Estimates, from a fitted model

# ML-estimated band gap [eV]; ML-estimated melting point [K]
bromine(V) oxide (Br2O5) | 3.85, 378
Ba1.9Sr0.1ScNbO6 | 3.76, 2604
GdH2.85P0.15 | 2.46, 1298
Ce(AlS2)3 | 2.39, 1556
BaFe2S1.85Se1.15 | 0.24, 1411
CsTl0.891La0.009Cl3 | 2.44, 697
Ba4Cu12K6Se13 | 1.80, 1205
H3K(SO4)2 | 7.83, 530
ZnO0.35S0.65 | 3.01, 1730
Al4Fe3Ga6S20Zn2 | 2.33, 1412
Cs2ZnBr0.7Cl3.3 | 5.94, 737
Cs2S8V | 1.55, 768
BaCoO8Se2 | 3.33, 1123
Cu2CdGeS2.41Se1.59 | 1.73, 1160
O4SbY | 4.29, 2086
Pr3Se2Cl3O7 | 4.35, 1258
LaMg2H7Pd0.99Zn0.01 | 1.05, 1051
SiAs0.1P0.9 | 1.84, 1145
GaNaS4Sn | 2.78, 967
GaAs0.9Sb0.1 | 1.13, 1328
Ba4Bi3ClO8 | 3.06, 1483
Cd2NF0.95Cl0.05 | 2.53, 1279
Na1.2Sc0.06Nb0.94Cl6 | 2.78, 601
BaCdGeSe4 | 2.55, 1218
C23.52B0.48H12 | 1.97, 671
BaZr0.9Fe0.1O3 | 3.04, 2471
LiO0.02Br0.98 | 7.28, 811
CsIn(CN)4 | 6.14, 403
Al0.7Fe0.3F3 | 5.02, 1116
AgBaSe3Sm | 2.04, 1498
Bi0.98Na0.02FeO3 | 2.23, 1324
Ca0.4Sc0.6NiSb | 0.26, 1513